Estimates from a network trained on simulations (not first-principles results).

compound, functional, remark, Ec − EF at the interface [eV]
CoAl on ZnO (000-1), ML-r2SCAN with HSE06 band edges, this method failed a lab check, -0.1
NbRh3 on diamond(111), ML-r2SCAN with HSE06 band edges, this method failed a lab check, 4.2
Pt2Si on c-BN (001), ML-r2SCAN with HSE06 band edges, this method failed a lab check, 3.3
FeB4 on 3C-SiC (110), ML-r2SCAN with HSE06 band edges, this method failed a lab check, 0.5